Estimated by a model fitted to DFT

wurtzite AlN, Se on the N sublattice and an interstitial Li atom side by side by estimated HSE06 → binding energy (positive if they attract) (Fermi level at the valence band's top) -0.48 eV
α-Al2O3, B on Al's site next to S on O's site by ML-estimated HSE06 → binding energy (attraction positive) for B_Al(+1) + S_O(+3) → B_Al–S_O(+4) 2.63 eV
rutile TiO2 (P42/mnm), first-neighbour pair formed by one Fe atom in place of a host Ti atom and H at an interstitial site by surrogate HSE06 → complex binding energy, Fe_Ti(-2) + H_i(+1) → Fe_Ti–H_i(-1) 0.28 eV
β-Ga2O3, extra Na atom between lattice sites next to a single Be interstitial by ML-HSE06 → association energy for Be_i(+2) + Na_i(+1) → Be_i–Na_i(+3) -0.56 eV
alpha-quartz SiO2 (P3221), nearest-neighbour configuration of P occupying one Si site and the Li interstitial by ML-estimated HSE06 → binding energy of the 0 complex 2.1 eV
wurtzite GaN, Ta-on-Ga substitution adjacent to the Ge-on-Ga substitution by ML-predicted HSE06 → binding energy (positive if they attract) (Ge_Ga(+1) + Ta_Ga(0) → Ge_Ga–Ta_Ga(+1)) 0.08 eV
4H-SiC (P63mc), Au in place of one C atom next to Ga in place of one Si atom by ML-HSE06 → Fermi-level-dependent binding energy at the valence band's top 1.46 eV
silicon, B at a site normally held by Si immediately neighbouring an extra Li atom between lattice sites by surrogate HSE06 → fixed-charge binding energy (q = 0) 0.34 eV